Compound & Symmetry & Case & Theory & Remark & Result \\
\hline
hexagonal Hf3O (11-21) surface & P6_322, hexagonal & - & ML-r²SCAN & - & hydrogen adsorption energy calculated with the r²SCAN functional -1.28 eV \\
KTa0.25Sb0.75O3/BaHf0.25Sn0.75O3 heterojunction (substrate: PrScO3(001)) & - & - & an ML model of a dielectric-dependent hybrid+SOC & this method failed a lab check & band offset VBM(KTa0.25Sb0.75O3) − VBM(BaHf0.25Sn0.75O3) 0.09 eV \\
Si17.6Ti9.7Al7.3O65.5 glass & - & - & ML-r²SCAN & a learned potential made the glass & formation energy E_f -2.99 eV atom⁻¹ \\
Cs5Rb4Au9 & R-3m & - & ML-r²SCAN & - & me* 0.32 m0 \\
Cs4GaAlSb2Te2 & C2 & (100) surface & ML-r²SCAN & - & surface energy 0.13 J m-2 \\
Re(0001) on LiGaO2(100) (β-NaFeO2 structure) & - & - & ML-r2SCAN+rVV10 & this method failed a lab check & interfacial work of separation 2.18 J m-2 \\
trigonal Si12Po2Te11S11 & P31m, trigonal & - & ML-r2SCAN+D4 & - & K0 18.9 GPa \\
R-3 La4Ti3O12(10-14) covered by Fm-3m AgCl(100) & - & - & ML-r2SCAN+rVV10 with HSE06 band edges & - & band offset VBM(AgCl) − VBM(La4Ti3O12) 0.67 eV \\
orthorhombic Yb2LaRu & Cmcm, orthorhombic & - & ML-r2SCAN+rVV10 & - & bare plasma frequency ωpl 2.14 eV \\
AgTaO3/CaHf0.5Ti0.5O3 heterojunction (substrate: SrTiO3(001)) & - & - & an ML model of a dielectric-dependent hybrid+SOC & this method failed a lab check & band offset VBM(AgTaO3) − VBM(CaHf0.5Ti0.5O3) 0.88 eV \\
cubic AlP & F-43m, cubic & Si substitutional on Al & ML-HSE06 & further charges may be stable & (+/0) charge transition level above the VBM 2.26 eV \\
orthorhombic ScFe (111) surface & Cmcm, orthorhombic & - & ML-r²SCAN & - & work function 3.72 eV \\
P63/mmc Nb2GaC(10-10) on R-3c GaBO3(10-11) & - & - & ML-r2SCAN+rVV10 with HSE06 band edges & this method failed a lab check & Ec − EF at the interface 1.63 eV \\
LaAl0.75Y0.25O3/AgNbO3 heterojunction (substrate: SrTiO3(001)) & - & - & an ML model of a dielectric-dependent hybrid+SOC & this method failed a lab check & band offset VBM(LaAl0.75Y0.25O3) − VBM(AgNbO3) -0.95 eV \\
cubic TaIrAgAl & F-43m, cubic & - & ML-r²SCAN & - & me* 0.51 m0 \\
cubic In3LuAs4 & P-43m, cubic & migration of the Lu interstitial, ion charge: 3, path: the easiest & ML-HSE06 on a learned potential's paths & - & diffusion barrier 1.39 eV \\